Estimated by a model fitted to DFT

Within ML-estimated r²SCAN+rVV10, PtSn<sub>2</sub> (110) (Fm-3m) with a W (110) (Im-3m) overlayer is found to have a separation work of 3.42 J/m^2. a film of Li (110) on Ta-terminated tungsten carbide-type TaN (10−11) was studied in ML-estimated r²SCAN+rVV10 (remark: this method has passed no lab check, and failed one on pairs that react), where its ideal work of separation (W<sub>sep</sub>) equals 2.13 J/m^2. Within ML-estimated r²SCAN+rVV10, BN (100) (F-43m) with a Na (100) (Im-3m) overlayer (remark: this method failed a lab check: work of separation) is found to have a separation work of 1.72 J/m^2. Within ML-estimated r²SCAN+rVV10, Fd-3m SrPd2(111) on P63/mmc La(0001) is found to have a separation work of 2.25 J/m^2. LaOF (101) (P4/nmm) with a Sc<sub>5</sub>Ge<sub>3</sub> (0001) (P6<sub>3</sub>/mcm) overlayer was studied in ML-estimated r²SCAN+rVV10 (remark: this method failed a lab check: work of separation), where its separation work equals 1.28 J/m^2. Within ML-estimated r²SCAN+rVV10, PtAl (100) (P2<sub>1</sub>3) with a FePt (001) (P4/mmm) overlayer is found to have a separation work of 3.19 J/m^2. Within ML-estimated r²SCAN+rVV10, Bi<sub>2</sub>Se<sub>3</sub> (0001) (R-3m) with a KAlF<sub>4</sub> (001) (P4/mbm) overlayer is found to have a separation work of 0.11 J/m^2. ZrGeO<sub>4</sub> (001) (I4<sub>1</sub>/a) with a BeSiN<sub>2</sub> (010) (Pna2<sub>1</sub>) overlayer was studied in ML-estimated r²SCAN+rVV10, where its separation work equals 2.95 J/m^2. HfC (100) (Fm-3m) with a TaS<sub>2</sub> (0001) (P6<sub>3</sub>/mmc) overlayer was studied in ML-estimated r²SCAN+rVV10, where its separation work equals 1.01 J/m^2. SmSF (001) (P4/nmm) with a Pd<sub>3</sub>Sn (100) (Pm-3m) overlayer was studied in ML-estimated r²SCAN+rVV10 (remark: this method failed a lab check: work of separation), where its separation work equals 1.82 J/m^2. Within ML-estimated r²SCAN+rVV10, ZnSe<sub>2</sub> (110) (Pa-3) with a TaN (100) (Fm-3m) overlayer (remark: this method failed a lab check: work of separation) is found to have a separation work of 1.66 J/m^2. Within ML-estimated r²SCAN+rVV10, Rb<sub>2</sub>PbCl<sub>6</sub> (111) (Fm-3m) with a V<sub>2</sub>O<sub>5</sub> (001) (P2<sub>1</sub>/m) overlayer is found to have a separation work of 0.18 J/m^2. Within ML-estimated r²SCAN+rVV10, Pd<sub>2</sub>B (101) (Pnnm) with an Ag (100) (Fm-3m) overlayer is found to have a separation work of 2.42 J/m^2. PtS (001) (P4<sub>2</sub>/mmc) with a B (01-12) (R-3m) overlayer was studied in ML-estimated r²SCAN+rVV10, where its separation work equals 3.21 J/m^2. Within ML-estimated r²SCAN+rVV10, P4/mmm MnPt(001) on P213 CoSi(100) is found to have a separation work of 3.68 J/m^2. Within ML-estimated r²SCAN+rVV10, P63/mcm Hf5Al3N(10-10) on Cc Ga2Se3(010) (remark: this method failed a lab check: work of separation) is found to have a separation work of 1.75 J/m^2. Within ML-estimated r²SCAN+rVV10, ZnSe (110) (F-43m) with a Ni<sub>3</sub>Si (110) (Pm-3m) overlayer (remark: this method failed a lab check: work of separation) is found to have a separation work of 1.87 J/m^2. Within ML-estimated r²SCAN+rVV10, a film of Pd (111) on LaPO<sub>4</sub> (001) (remark: this method failed a lab check: a work of adhesion's change between two substrates) is found to have an ideal work of separation (W<sub>sep</sub>) of 0.9 J/m^2. Within ML-estimated r²SCAN+rVV10, YCu<sub>5</sub> (10-10) (P6/mmm) with a ZrSiS (001) (P4/nmm) overlayer is found to have a separation work of 1.76 J/m^2. Within ML-estimated r²SCAN+rVV10, Cu<sub>2</sub>MgSiS<sub>4</sub> (010) (Pmn2<sub>1</sub>) with a TmTl (100) (Pm-3m) overlayer (remark: this method failed a lab check: work of separation) is found to have a separation work of 1.95 J/m^2. P4/nmm TaMoN(001) on Cmcm BaPd(010) was studied in ML-estimated r²SCAN+rVV10, where its separation work equals 0.92 J/m^2. Bi<sub>2</sub>TeO<sub>5</sub> (100) (Aem2) with an InGaO<sub>3</sub> (0001) (P6<sub>3</sub>/mmc) overlayer was studied in ML-estimated r²SCAN+rVV10, where its separation work equals 0.64 J/m^2. MnIr (101) (P4/mmm) with a PtSn<sub>2</sub> (110) (Fm-3m) overlayer was studied in ML-estimated r²SCAN+rVV10, where its separation work equals 2.59 J/m^2. Pr<sub>2</sub>O<sub>2</sub>S (01-11) (P-3m1) with a CuSe<sub>2</sub> (001) (Pnnm) overlayer was studied in ML-estimated r²SCAN+rVV10 (remark: this method failed a lab check: work of separation), where its separation work equals 0.86 J/m^2.